Estimated by a model fitted to DFT

HfB2(11-20) on an AuSn(10-10) substrate by surrogate r²SCAN+rVV10 -> work of separation 2.5 J/m²
Pnnm Pd2B(101) on Fm-3m Ir(110) by surrogate r²SCAN+rVV10 -> work of separation 4.6 J/m²
Fm-3m HoAs(100) on Fm-3m MgS(100) by surrogate r²SCAN+rVV10 (remark: this method failed a lab check: work of separation) -> work of separation 0.5 J/m²
P21/m ZrSe3(001) on Fm-3m LiH(100) by surrogate r²SCAN+rVV10 -> work of separation 0.4 J/m²
LaGa2(10-12) on a LaRu2(100) substrate by surrogate r²SCAN+rVV10 -> work of separation 2.6 J/m²
RuSi(110) on a RbLaSe2(10-14) substrate by surrogate r²SCAN+rVV10 -> work of separation 0.9 J/m²
Fm-3m La(100) on F-43m GaP(110) by surrogate r²SCAN+rVV10 (remark: this method failed a lab check: work of separation) -> work of separation 2.3 J/m²
AgInS2(110) on a KHoS2(10-14) substrate by surrogate r²SCAN+rVV10 -> work of separation 0.6 J/m²
Ti3Al(0001) on a Fe(110) substrate by surrogate r²SCAN+rVV10 -> work of separation 4.9 J/m²
Pd2Si(11-21) on a TaO2(101) substrate by surrogate r²SCAN+rVV10 -> work of separation 2 J/m²
CdTe(110) on a BaAgSb(10-12) substrate by surrogate r²SCAN+rVV10 -> work of separation 0.9 J/m²
Fddd TiSi2(010) on Ibam V6Si5(110) by surrogate r²SCAN+rVV10 -> work of separation 3.6 J/m²